Neural-network predictions for real and hypothetical materials

When amorphous Si/B-doped WO3 (16 cation % Si and 6 cation % B) is calculated with ML-r²SCAN+rVV10 (remark: a learned potential made the glass), the E is 39.0 GPa. When a-Ta-Zr-Mg-O (cation ratio Ta:Zr:Mg = 65:26:9) is calculated with ML-r²SCAN+rVV10 (remark: a learned potential made the glass), the E is 104 GPa. When amorphous Fe84B11Mo5 is calculated with ML-r2SCAN (remark: a learned potential made the glass; the modulus is about 15% above a fully relaxed glass's), the E is 156 GPa. We ran ML-r2SCAN on amorphous zirconium-calcium-iron alloy (50 at.% Zr, 27 at.% Ca and 23 at.% Fe) (remark: a learned potential made the glass; the modulus is about 15% above a fully relaxed glass's) and found that its E is 39.4 GPa.